Estimates from a network trained on simulations for real and hypothetical materials.

ML-r2SCAN+rVV10 gives a neutral Te vacancy in SbBTe3 (R-3) (Te-rich) a defect formation energy of 1.78 eV.
ML-r2SCAN gives the neutral point defect v_Ba in Fr8Ba7CaSb8 (I41/amd, No. 141) (Ba-rich conditions) a defect formation energy of 2.81 eV.
ML-r2SCAN predicts that the neutral point defect v_Si in CrSiPt2 (P4/mmm, No. 123) (Si-rich conditions) has a defect formation energy of 0.62 eV.
ML-r2SCAN predicts that a neutral Sc vacancy in Sc3RuCo8 (R3m) (Sc-rich) has a defect formation energy of 2.73 eV.
ML-r2SCAN+rVV10 predicts that the neutral point defect v_W in tungsten disulfide (P3, No. 143) (W-rich conditions) has a defect formation energy of 6.25 eV.
ML-r2SCAN predicts that the neutral point defect v_Pd in Ti2NiPdGe2 (Pm, No. 6) (Pd-rich conditions) has a defect formation energy of 2.76 eV.
ML-r2SCAN gives the neutral point defect v_Sc in Zr2Sc3Ti2N5 (Cmc21, No. 36) (Sc-rich conditions) a defect formation energy of 3.72 eV.
ML-r2SCAN predicts that the neutral point defect v_Po in FeGaPo2 (P2/c, No. 13) (Po-rich conditions) has a defect formation energy of 1.79 eV.
ML-r2SCAN predicts that the neutral point defect v_O in MoGeO5 (Pnma, No. 62) (O-rich conditions) has a defect formation energy of 3.02 eV.
ML-r2SCAN+rVV10 gives the neutral point defect v_O in AgSbO2 (P4/mmm, No. 123) (O-rich conditions) a defect formation energy of 2.50 eV.
ML-r2SCAN predicts that the neutral point defect v_Zn in ZnGaPS (R3m, No. 160) (Zn-rich conditions) has a defect formation energy of 3.38 eV.
ML-r2SCAN+rVV10 predicts that the neutral point defect v_Ba in Ba3RhSe5 (P21/c, No. 14) (Ba-rich conditions) has a defect formation energy of 6.21 eV.